Q: What does ML-r2SCAN+rVV10 give for glassy InZnHfWOx (In:Zn:Hf:W = 67:15:12:6) (remark: a learned potential made the glass)?
A: The formation energy is -2.07 eV/atom.

Task: estimate the ML-r2SCAN+rVV10 result for a film of Mo(110) on CaCO3(10−14) (remark: this method failed a lab check).
Answer: work of separation 0.86 J/m²

Q: What does ML-r2SCAN meta-GGA give for RuAl on GaN(0001)?
A: The interface energy is 2.03 J/m².

Q: What does ML-HSE06 hybrid DFT give for Mn3NiTe4 (P-3m1)?
A: The estimated band gap is 0.00 eV.

Q: What does ML-r2SCAN+rVV10 with HSE06 band edges give for the Co(10-10)/1L-GaTe contact (remark: this method failed a lab check)?
A: The electron barrier is 0.61 eV.

Q: What does ML-r2SCAN meta-GGA give for Rb3Sr4ZnH3O8 (P3)?
A: The shear modulus is 21.6 GPa.

Q: What does ML-r2SCAN meta-GGA give for the (010) orthorhombic W4MnSi2 surface (Cmmm)?
A: The adsorption energy of O by r2SCAN is -1.18 eV.

Q: What does ML-r2SCAN meta-GGA give for Mo and La on each other's sites in orthorhombic Li4LaMoO10 (Cmc21) (charge: 0)?
A: The energy to exchange two nearby atoms is 3.88 eV.